These calculated values have been blurred a little, so none is exact

Q: What does approximate r2SCAN give for Mo on interstitial sites in the +2 charge state in wurtzite BeO (unpaired electrons: 2)?
A: The migration barrier (within the (0 0 1) plane) is 1.33 eV.

Q: What does approximate HSE06 give for Ga in interstitial configuration [+3] in zircon, ZrSiO4?
A: The activation energy for migration (along [0 0 1]) is 0.34 eV.

Q: What does approximate r2SCAN give for mobile interstitial As, q = +1 in SiO2 (P3221) (α-quartz, unpaired electrons: 2) (remark: The lowest form's or the saddle's largest moves, in the smaller cell and then in HSE06, add up to over 0.8 Å, so HSE06's value is less sure)?
A: The migration barrier (along [0 0 1]) is 0.09 eV.

Task: estimate the approximate r2SCAN result for Zn migration by the interstitial mechanism in La2O3 (P-3m1) (hexagonal, charge 0).
Answer: migration enthalpy (within the (0 0 1) plane) 1 eV

Task: estimate the approximate HSE06 result for As on interstitial sites, q = +5 in GeO2 (rutile).
Answer: migration barrier (along [1 0 0]) 1.51 eV

Q: What does approximate HSE06 give for F on interstitial sites in the +1 charge state in rhombohedral LaAlO3 (remark: r2SCAN's barrier changed by +0.34 eV from the smaller supercell to the larger, so it may not be converged in the cell's size; At the highest saddle the closed shell isn't the lowest electronic state)?
A: The diffusion barrier (within the (0 0 1) plane) is 2.67 eV.

Task: estimate the approximate HSE06 result for As in interstitial configuration in charge state -1 in CaF2 (Fm-3m) (fluorite-type).
Answer: diffusion barrier (within the (1 1 1) plane) 0.07 eV

Task: estimate the approximate r2SCAN result for interstitially diffusing Zr carrying total charge +4 in In2O3 (Ia-3) (bixbyite) (remark: In r2SCAN a form with the displaced host atom further from the guest, or the host further rearranged, lies up to 0.8 eV below the lowest compact form; The lowest form's or the saddle's largest moves, in the smaller cell and then in HSE06, add up to over 0.8 Å, so HSE06's value is less sure).
Answer: hopping barrier for long-range diffusion (in all three dimensions) 1.34 eV

Q: What does approximate r2SCAN give for diffusing Al interstitials [+1] in Cu2O (Pn-3m) (cuprite) (remark: The r2SCAN search in the smaller supercell gave a path whose top lies 0.6 eV above this path's highest saddle in that same cell; r2SCAN's barrier changed by +0.35 eV from the smaller supercell to the larger, so it may not be converged in the cell's size; In r2SCAN a form with the displaced host atom further from the guest, or the host further rearranged, lies up to 0.2 eV below the lowest compact form)?
A: The migration barrier (in all three dimensions) is 0.54 eV.

Q: What does approximate HSE06 give for O on the Se site paired with a Se vacancy with charge 0 in bulk 2H-WSe2?
A: The migration barrier (within the (0 0 1) plane) is 3 eV.

Task: estimate the approximate HSE06 result for interstitially diffusing Hf [+4] in SiC (F-43m) (3C).
Answer: energy barrier for diffusion (excluding formation) (in all three dimensions) 2.75 eV

Task: estimate the approximate r2SCAN result for diffusing Cl interstitials in the -1 charge state in Sc2O3 (Ia-3) (bixbyite) (remark: In r2SCAN a form with the displaced host atom further from the guest, or the host further rearranged, lies up to 0.6 eV below the lowest compact form).
Answer: migration barrier (in all three dimensions) 1.82 eV